Estimates, from a fitted model

For each compound: ML-estimated highest zone-centre phonon frequency [cm⁻¹]; ML-estimated formation enthalpy [eV/atom]; ML-estimated volume per atom [Å^3]
BaMnH9 = 2015 -0.18 9.97
GaSb0.03P0.97 = 375 -0.50 20.6
MgB4O7 = 1246 -2.84 7.75
LiSb(GeO3)2 = 907 -1.85 13.03
Mg1.9Fe0.1SiO4 = 961 -3.14 10.21
CsZn4BN2O11 = 1779 -1.41 13.73
VCoO4 = 919 -1.88 11.34
In0.62Ga0.38As = 252 -0.32 25.8
Ba3Sr2Ge2N6 = 703 -0.80 18.74
FeC2(SO)2 = 1625 -0.64 16.52
Cs2I6Rh = 191 -0.96 40.4
AlInAs2 = 358 -0.44 25.0
Si0.63Sn0.37 = 443 0.05 24.6
EuCoPt = 200 -0.60 18.47
Zn(HS)2 = 2516 -0.52 17.25
Ba3Re4Ni2H6O22 = 1860 -1.84 12.58
Rb2KBaP6O6 = 933 -1.73 21.1
La2MnZnO6Pb0.09Sr0.01 = 667 -2.87 12.01
Sr0.2Ca0.8HfO3 = 792 -3.71 12.96
Rb2NiAs2 [#164] = 329 -0.49 29.2
NaI0.06Br0.94 = 148 -1.84 27.4
Gd2Sc3Si4 = 357 -0.88 20.6
La4V3PtO12 = 742 -3.05 12.48
Mn(ClO3)2 = 1129 -0.40 15.40
CuCr(GeO3)2 = 868 -1.84 11.26
AlSe2Br11 = 377 -0.54 34.0
CsRbReH9 = 2000 -0.24 14.51
MgGaCrO4 [#74] = 721 -2.61 10.32
ON3 = 2245 0.37 13.73
Sr0.09Ba2.91InB3O9 = 1296 -2.92 13.70
CsAlH4 = 1809 -0.31 19.84
AlBr3F6 = 706 -1.83 18.17